ML estimates for possibly hypothetical materials (not first-principles results).

Calculations on Co3Li3O8 (R-3m) with ML-DFT-r2SCAN yield a heat of formation of -1.43 eV per atom.
With ML-r²SCAN with HSE06's shift, we obtain for amorphous Hf86K14 oxide (remark: a learned potential made the glass; this method failed a lab check) a predicted optical gap E_opt from Tauc extrapolation of 5.49 eV.
With ML-DFT-HSE06, we obtain for AlP2 (P21/c) a predicted band gap Eg of 1.53 eV.
With ML-DFT-r2SCAN, we obtain for Cu4Ga2YGdSr4O14 (Ima2) a shear modulus of elasticity of 63 GPa.